# Estimates from a network trained on simulations for real and hypothetical materials (not first-principles results)

Task: estimate the ML-DFT-r2SCAN result for a-Al–Si–Y–O–N (17.8 at.% Al, 17.4 at.% Si, 2.6 at.% Y, 56 at.% O and 6.2 at.% N) (remark: a learned potential made the glass).
Answer: formation energy -2.8 eV/atom

Task: estimate the ML-r2SCAN+rVV10 result for a-GeAsSeS (atomic ratio Ge:As:Se:S = 11:47:26:16) (remark: a learned potential made the glass).
Answer: formation energy 0.0 eV/atom

Task: estimate the ML-DFT-r2SCAN result for orthorhombic scandium monogermanide [Immm, orthorhombic] (remark: without LO-TO splitting).
Answer: top zone-centre optical mode 256 cm⁻¹

Q: What does ML-RPBE give for the (110) surface of tetragonal ScZn₂ [I4/mmm, tetragonal]?
A: The energy of hydrogen adsorption with the revised Perdew–Burke–Ernzerhof (RPBE) functional is -0.4 eV.

Q: What does ML-DFT-r2SCAN give for trigonal Ba₃Sc₂MoO₉ [P3̄m1, trigonal] (calculated at 300 K)?
A: The κ_lat without phonon-isotope scattering is 5 W/(m·K).

Task: estimate the ML-HSE06 + spin-orbit coupling result for the GaAsSb (Sb content 87.5%)/aluminum antimonide heterojunction, coherently strained to (001)-oriented In₀.₈₇₅Al₀.₁₂₅As (remark: this method failed a lab check).
Answer: valence band offset Ev(GaAs₀.₁₂₅Sb₀.₈₇₅) − Ev(AlSb) 0.4 eV

Q: What does ML-DFT-r2SCAN give for a-Si–Al–Zr–O–N (27.1 at.% Si, 5.7 at.% Al, 5.3 at.% Zr, 39 at.% O and 22.9 at.% N) (remark: a learned potential made the glass)?
A: The predicted E_gap (incl. tail states) is 2.6 eV.

Q: What does ML-r2SCAN+rVV10 give for a-BC:H (16 at.% B, 75 at.% C and 9 at.% H, density 2.801 g/cm³) (remark: a learned potential made the glass)?
A: The Young's modulus of elasticity is 527 GPa.

Task: estimate the ML-DFT-r2SCAN result for orthorhombic Mg₁₀Sc₆Ge₂Bi₃ [Cmmm, orthorhombic].
Answer: predicted bandgap 0.0 eV

Q: What does ML-DFT-r2SCAN give for the (011̄) surface of triclinic LiCa₃Ni₈O₁₆ [P1, triclinic]?
A: The vacuum work function is 4.8 eV.

Q: What does ML-r2SCAN+rVV10 give for SrLa2Br8 [C2/m]?
A: The predicted bandgap is 3.5 eV.

Q: What does an ML model of a dielectric-dependent hybrid + spin-orbit coupling give for the β-(Al₀.₂₅Ga₀.₇₅)₂O₃/β-(Al₀.₆₂₅Ga₀.₃₇₅)₂O₃ heterojunction, coherently strained to (2̄01)-oriented β-Al₁.₅In₀.₅O₃ (remark: this method failed a lab check)?
A: The conduction band offset Ec(β-Al₁.₂₅Ga₀.₇₅O₃) − Ec(β-Al₀.₅Ga₁.₅O₃) is 0.7 eV.

Q: What does ML-r2SCANh give for triclinic CaAcCr₅Co₄Mo₂O₂₇ [P1̄, triclinic]?
A: The high-frequency dielectric constant ε∞ is 4.4.

Q: What does ML-r2SCAN+rVV10 give for P-6m2 InSe(0001) on Fm-3m K2O(111) (remark: this method failed a lab check)?
A: The separation work is 0.3 J/m².

Q: What does ML-DFT-r2SCAN give for tetragonal Sr₂IrAuIn [P4/mmm, tetragonal]?
A: The bulk modulus is 57 GPa.

Q: What does ML-DFT-r2SCAN give for the (112) surface of LaAu2SPd [P4/nmm]?
A: The vacuum work function is 4.1 eV.